# Neural-network predictions for known or invented materials (not calculations)

crystal & space group & case & method & remark & result \\
\hline
NaPrTe$_{2}$ & Fd-3m & hydrogen interstitial defect, in the growth that favours it most & ML-r2SCAN+rVV10 with HSE06 band edges & further charges may be stable & midgap formation energy 1.80 eV \\
Rb$_{3}$InSb$_{2}$ & Ibam & erbium atom occupying a rubidium lattice site, in the growth that favours it most & ML-r2SCAN+rVV10 with HSE06 band edges & further charges may be stable & midgap formation energy 1.66 eV \\
Rb$_{5}$AuBi$_{2}$ & R-3m & selenium atom occupying a bismuth lattice site, in the growth that favours it most & ML-r2SCAN with HSE06 band edges & further charges may be stable & midgap formation energy 0.74 eV \\
Mo2SeS3 & P-6m2 & Se vacancy, in the growth that favours it most & ML-r2SCAN+rVV10 with HSE06 band edges & further charges may be stable & midgap formation energy 1.42 eV \\
Pt$_{2}$SnS$_{6}$ & C2/m & chlorine atom occupying a sulfur lattice site, in the growth that favours it most & ML-r2SCAN+rVV10 with HSE06 band edges & further charges may be stable & midgap formation energy 0.73 eV \\
Ba$_{4}$In$_{2}$Te$_{2}$Se$_{5}$ & P4/mbm & cesium atom occupying a barium lattice site, in the growth that favours it most & ML-r2SCAN+rVV10 with HSE06 band edges & further charges may be stable & midgap formation energy 0.05 eV \\
ordered Ga$_{0.5}$Al$_{1.5}$O$_{3}$ & R3 & hydrogen interstitial defect & an ML model of the study of a defect (r2SCAN, against HSE06's band edges) & further charges may be stable & defect formation energy for a midgap Fermi level, minimized over the allowed atomic chemical potentials 1.66 eV \\
ordered Mg$_{0.5}$Zn$_{0.5}$Te & P-4m2 & silver atom occupying a magnesium lattice site & an ML model of the study of a defect (r2SCAN+rVV10, against HSE06's band edges) & further charges may be stable & defect formation energy for a midgap Fermi level, minimized over the allowed atomic chemical potentials 0.12 eV \\
Be2Ge2As3P & C2 & Sb on Ge's site, in the growth that favours it most & ML-r2SCAN with HSE06 band edges & further charges may be stable & midgap formation energy 1.07 eV \\
U2TlPSe6O10 & C2/m & interstitial Tl, in the growth that favours it most & ML-r2SCAN with HSE06 band edges & further charges may be stable & midgap formation energy 1.01 eV \\
Li$_{2}$MgSi & P-43m & aluminum atom occupying a silicon lattice site, in the growth that favours it most & ML-r2SCAN with HSE06 band edges & further charges may be stable & midgap formation energy 0.45 eV \\
Cd2SeS & Pna21 & As on Se's site, in the growth that favours it most & ML-r2SCAN+rVV10 with HSE06 band edges & further charges may be stable & midgap formation energy 1.07 eV \\